## CrMoHf [P4/nmm, tetragonal]
ML-r2SCAN results
estimated band gap: 0.00 eV

## a-As$_{31}$Au$_8$Se$_{25}$Te$_{36}$
ML-r²SCAN+rVV10 results
remark: a learned potential made the glass
formation energy: 0.03 eV atom⁻¹

## Ag2MgGeSe4 [Pmn21]
ML-r2SCAN results
isotope-pure κ$_{ph}$ at T = 300 K, averaged over directions (BTE, r2SCAN): 0.66 W m-1 K-1

## Mn$_2$NpSi$_2$ [I4/mmm, tetragonal]
ML-r2SCAN results
estimated band gap: 0.00 eV

## a-Nb$_{0.52}$Zr$_{0.41}$Al$_{0.07}$O$_x$N$_y$ (N/(N+O) = 0.63)
ML-r²SCAN with HSE06's shift results
remark: a learned potential made the glass; this method failed a lab check
estimated optical band gap E$_g$ from the Tauc plot: 2.80 eV

## (10$\bar{1}$0) Mn$_3$Nb$_9$C$_4$ surface [P6$_3$/mmc, hexagonal]
ML-r2SCAN results
γ$_{surf}$: 2.38 J m⁻²

## ZnO(0001)–Lu interface
ML-r²SCAN with HSE06 band edges results
remark: this method failed a lab check
n-type SBH: 0.14 eV

## Zr4CoNiSb2 [Pm]
ML-r2SCAN results
bulk modulus: 123 GPa

## Sr$_2$SiO$_4$ [P2$_1$/c, monoclinic], W-on-O substitution (W$_{\mathrm{O}}$)
ML-HSE06 results
remark: further charges may be stable
transition level ε(-1/0) measured from the VBM: 4.44 eV

## LiTa2CO2 [P-3m1]
ML-r2SCAN results
bulk modulus: 179 GPa

## BaMgP2O7 [P21/c], neutral O vacancy, O-rich
ML-r2SCAN results
defect formation enthalpy ΔH$_f$: 4.61 eV

## ReTi$_5$Tm$_8$O$_{24}$ [R$\bar{3}$, rhombohedral]
ML-r²SCAN+U results
shear modulus G: 89 GPa

## GaN/Zn$_{0.8125}$Mg$_{0.1875}$O heterojunction (substrate: Mg$_{0.375}$Zn$_{0.625}$O(0001))
ML-HSE06+SOC results
remark: this method failed a lab check
valence-band edge of the first layer above that of the second layer: 0.14 eV

## a-Zr$_{0.72}$Al$_{0.28}$O$_{1.86}$
ML-r²SCAN with HSE06's shift results
remark: a learned potential made the glass; this method failed a lab check
estimated optical band gap E$_g$ from the Tauc plot: 5.22 eV

## crystalline NbTaC2 on amorphous Al2O3
ML-r2SCAN results
remark: a learned potential made the glass
work of separation with slabs frozen at the interface geometry: 1.34 J m⁻²

## bilayer Na2CdS2O6(H2O)2
ML-r²SCAN+rVV10 results
remark: this method failed a lab check
separation work: 0.438 J m⁻²

## NaTa0.25Sb0.75O3/NaSbO3 on PbSnO3(001)
an ML model of a dielectric-dependent hybrid+SOC results
remark: this method failed a lab check
valence-band edge of the first layer above that of the second layer: 0.09 eV

## Be3AlTi4N7 [P3m1]
ML-r2SCAN results
intraband plasma frequency: 3.17 eV

## SiTe$_2$ [I$\bar{4}$2d, tetragonal]
ML-HSE06 results
electronic part of the relative permittivity (ε$_{el}$): 7.84

## a-As$_{34}$Ge$_{24}$Se$_4$Te$_{38}$
ML-HSE06 results
remark: a learned potential made the glass
estimated band gap E$_g$ excluding band-tail states: 1.41 eV

## Co$_{10}$Be$_5$Lu$_2$YP$_9$ [Pnma, orthorhombic]
ML-r2SCAN results
formation energy from the elements: -0.79 eV atom⁻¹

## HfZrGa [P4/nmm], (001) surface
ML-r2SCAN results
γ$_{surf}$: 1.57 J m⁻²

## Ca$_2$SiGe$_2$O$_8$ [P4bm, tetragonal]
ML-r2SCAN results
hole mass: 6.0 mₑ

## Na$_4$FeCsP$_4$O$_{14}$ [Immm, orthorhombic]
ML-r²SCAN+U+rVV10 results
hole mass: 8.8 mₑ

## ZnRbSb [P4/nmm, tetragonal]
ML-r²SCAN+rVV10 results
bulk modulus: 24.0 GPa

## HfZrZn$_2$N$_4$ [C2/m, monoclinic]
ML-r2SCAN results
estimated band gap: 1.72 eV

## (312) AlScCa$_2$O surface [P4/mmm, tetragonal]
ML-r2SCAN results
work function: 2.77 eV

## Cr$_2$PdAg$_2$O$_6$ [C2/m, monoclinic], neutral vacant Ag site (Va$_{\mathrm{Ag}}$), Ag-rich growth conditions
ML-r2SCAN results
defect formation enthalpy ΔH$_f$: 1.25 eV

## GeAsSe(001) (Pnna) deposited on Ga$_2$Te$_5$(100) (I4/m)
ML-r²SCAN+rVV10 results
remark: this method failed a lab check
interface separation energy: 0.18 J m⁻²

## Ga$_{17}$Sc$_6$Ca$_6$TlO$_6$S$_{36}$ [P1, triclinic]
ML-HSE06 results
formation energy from the elements: -1.51 eV atom⁻¹

## crystalline Zr$_3$WN$_4$ on a HfO$_2$ substrate, with 4.5 interfacial O atoms per nm²
ML-r2SCAN results
remark: a learned potential made the glass
work of separation with slabs frozen at the interface geometry: 5.02 J m⁻²

## ZnBeRb$_4$K$_4$As$_4$ [P2$_1$/c, monoclinic]
ML-r²SCAN+rVV10 results
hole mass: 4.4 mₑ